A fitted model's guesses for real and hypothetical materials (not first-principles results).

1. RbLaO2(0001) [R-3m]/GeSb2Se4(0001) [R-3m] stack: ML-r2SCAN+rVV10 (remark: this method failed a lab check) interface separation energy 0.3 J m-2
2. ZrSi2(010) [Cmcm]/BP(110) [F-43m] stack: ML-r2SCAN+rVV10 (remark: this method failed a lab check) interface separation energy 2.7 J m-2
3. Ta(110) [Im-3m]/La4O4S3(110) [Amm2] stack: ML-r2SCAN+rVV10 (remark: this method failed a lab check) interface separation energy 2.4 J m-2
4. BP(110) [F-43m]/MgSc2S4(110) [Fd-3m] stack: ML-r2SCAN+rVV10 (remark: this method failed a lab check) interface separation energy 0.7 J m-2